According to ML-r2SCAN with HSE06 band edges, the Sc3RuC4/c-BN (001) interface (remark: this method failed a lab check) has an n-type Schottky barrier of 3.11 eV.